Estimates, from a fitted model

# ML-estimated electronic permittivity; ML-estimated rigidity modulus [GPa]; ML-estimated band gap [eV]
rubidium scandium tin oxide Rb₂Sc₄Sn₂O₉: 4.30 47 3.33
RuP1.98Ga0.02: 17.1 140 0.91
lead niobium selenide Pb₀.₉₈Nb₀.₀₂Se: 23.0 26 0.24
Zn3Cd4S7: 5.1 23 2.82
sodium silver fluoride NaAgF₂: 2.39 17 4.21
Ba2Mg4Sb3As: 8.6 29 1.17
Ti₃H₅C₄N₇: 4.76 21 2.57
Al₀.₆₄Ga₀.₀₆₅In₀.₀₆₅B₀.₂₃N: 4.34 120 4.80